Surrogate-model predictions

Crystal  Method  Remark  Interfacial work of separation [J m-2]
NiSb₂ (010) [Pnnm]/SiC₂N₄ (110) [Pn-3m] junction  estimated r2SCAN+rVV10  this method failed a lab check: work of separation  0.7
LiH (100) [Fm-3m]/TlCl (110) [Pm-3m] junction  estimated r2SCAN+rVV10  -  0.3
Ni₃P (110) [I-4]/Ga₂O₃ (100) [C2/m] junction  estimated r2SCAN+rVV10  this method failed a lab check: work of separation  1.1
NiSi₂ (111) [Fm-3m]/TiSb₂ (112) [I4/mcm] junction  estimated r2SCAN+rVV10  -  1.5